Estimated by a model fitted to DFT

| Formula | Space group | Case | Theory | Migration barrier [eV] |
|---|---|---|---|---|
| 4H-silicon carbide | - | vacancy-assisted diffusion of substitutional H on Si sites, singly positive | ML-estimated HSE06 | 4.27 |
| HfO2 | P21/c | Re migration by the interstitial mechanism, monoclinic, charge +3 | estimated r²SCAN | 3.15 |